Values estimated by a neural network for possibly hypothetical materials

Crystal, Space group, System, Method, Remark, (0/-) defect level above the top of the valence band [eV]
rhombohedral Sr6YRh(BO3)6, "R-3, No. 148", Li_Sr, ML-hybrid DFT (HSE06), further charges may be stable, 0.9
SrNiF4, Cmc21, Li on Sr's site, ML-hybrid DFT (HSE06), further charges may be stable, 1.0
monoclinic rhodium phosphide RhP2, "P2_1/c, No. 14", Ge_P, ML-DD-RSH-CAM, further charges may be stable, 0.0
cubic Mg6Sb2PN, "Fm-3m, No. 225", Sb_N, ML-hybrid DFT (HSE06), further charges may be stable, 1.6
tetragonal LiBa2C3H, "P4/mbm, No. 127", V_H, ML-hybrid DFT (HSE06), further charges may be stable, 1.5
cubic ordered Mg0.75Zn0.25Te, "P-43m, No. 215", Al_Mg, ML-r2SCAN+rVV10 with HSE06 band edges, further charges may be stable, 2.7
monoclinic tin phosphide Sn3P14, "P2_1/c, No. 14", S_P, ML-hybrid DFT (HSE06), further charges may be stable, 1.1
orthorhombic barium molybdenum nitride Ba3MoN4, "Pmn2_1, No. 31", V_Mo, ML-r2SCAN with HSE06 band edges, further charges may be stable, 2.1
monoclinic thallium thorium fluoride TlThF5, "P2_1/c, No. 14", V_Th, ML-DD-RSH-CAM, further charges may be stable, 2.4
orthorhombic SrCa(CO3)2, "Pmc2_1, No. 26", Li_Ca, ML-hybrid DFT (HSE06), further charges may be stable, 0.8
rhombohedral lithium yttrium bismuth telluride Li2YBiTe, "R-3m, No. 166", V_Y, ML-r2SCAN+rVV10 with HSE06 band edges, further charges may be stable, 0.0
Y2MoO6, I41/acd, interstitial H, ML-DD-RSH-CAM, further charges may be stable, 4.5